Estimated by a model fitted to DFT

Within estimated r²SCAN+rVV10, Ru₇B₃(0001) grown on dirhodium phosphide (111) is found to have an ideal work of separation (W_sep) of 3.72 J/m².